* P-3m1 Pr2O3(01-11) on Pm-3m SrTiO3(100): ML-r²SCAN+rVV10 with HSE06 band edges (remark: 4f levels left out) valence band offset of Pr2O3 with respect to SrTiO3 0.1 eV
* CuAg2P (I4/mmm): ML-r2SCAN rigidity modulus 22 GPa
* amorphous Si51P35Ba9Y5 oxide: ML-r²SCAN with HSE06's shift (remark: a learned potential made the glass; this method failed a lab check) estimated Tauc optical gap 7.1 eV
* NbSi2 (Pnma), (102) surface: an ML model of the study of adsorption in HSE06+D4 (starting from r²SCAN's structures) CO adsorption energy (HSE06+D4) -1.5 eV
* Zr2Fe2Ge2Ir (Pnma), (001) surface: an ML model of the study of adsorption in HSE06 (starting from r²SCAN's structures) adsorption energy E_ads of OH calculated with the HSE06 hybrid functional -1.6 eV
* Sr3Ca3Sn2Br16 (R-3m): ML-r²SCAN+rVV10 electron effective mass m* 1.1 m_0
* Mo4VAl2CO2 (R3m), (01-15) slab: ML-r2SCAN surface energy γ 2.0 J/m2
* Zn2TeSe (R3m), Cr on Zn's site: ML-HSE06 (remark: further charges may be stable) ε(0/-) − Ev 1.2 eV
* Ca6Cr9Fe2CoC18 (P3m1), (10-10) slab: ML-r2SCAN H2O adsorption energy (r2SCAN) -1.0 eV
* GaC4O4·4H2O (C2/c): ML-r²SCAN+U+rVV10 valence-band hole effective mass 9 m_0
* YPO4 (100)–V (110) interface: ML-r²SCAN+rVV10 (remark: this method failed a lab check) ideal work of separation 1.3 J/m2
* La7YSc8O24 (Pm-3m): ML-r2SCAN valence-band hole effective mass 1.6 m_0
* AgLuO2 (R-3m), (10-14) slab: ML-r2SCAN surface energy γ 1.0 J/m2
* W6MoVSi16 (Pmma), (001) slab: an ML model of the study of adsorption in HSE06+D4 (starting from r²SCAN's structures) chlorine adsorption energy E_ads at the HSE06-D4 level -1.4 eV
* Cs6Rb2Sn3GeI24 (P-1), (001) slab: ML-r2SCAN surface energy γ 0.1 J/m2
* junction between Hg0.125Mg0.875Se0.625Te0.375 and Hg0.1875Cd0.5Mg0.3125Se, (001) orientation, at the in-plane lattice constant of InP: ML-HSE06 + SOC (remark: this method failed a lab check) valence band offset of Hg0.125Mg0.875Se0.625Te0.375 with respect to Hg0.1875Cd0.5Mg0.3125Se 0.2 eV
* Y6Co2Ga (Immm), (015) slab: ML-r2SCAN surface energy γ 1.2 J/m2
* alumotantite (AlTaO4), point defect H_i: an ML model of the study of a defect (r²SCAN, against HSE06's band edges) (remark: further charges may be stable) defect formation energy E_f (EF at midgap, most favorable chemical potentials) 0.1 eV
* IrTa7Nb7ReO40 (P1), Ta and Re on each other's sites, charge: 0: ML-r²SCAN+rVV10 formation energy of a close antisite pair 0.1 eV
* Lu (0001) on a K2Se (111) substrate: ML-r²SCAN+rVV10 with HSE06 band edges (remark: this method failed a lab check) barrier height ΦBn 0.0 eV
* CdNiBi8Te3 (C222): ML-r²SCAN+rVV10 estimated energy band gap 0.0 eV
* cubic SrZrO3 (100)/Ho2O2Se (0001) heterojunction: ML-r²SCAN+rVV10 with HSE06 band edges (remark: 4f levels left out) valence band offset of SrZrO3 with respect to Ho2O2Se -2.1 eV
* amorphous ZnO–HfO2–SnO2 (62 mol% ZnO, 28 mol% HfO2, 10 mol% SnO2): ML-r²SCAN+rVV10 (remark: a learned potential made the glass) density (d) 7.1 g/cm^3
* PrZr3Ge3Sb8Pt (P4/nmm), point defect v_Pt⁰, Pt-rich: ML-r²SCAN+rVV10 energy of formation 1.8 eV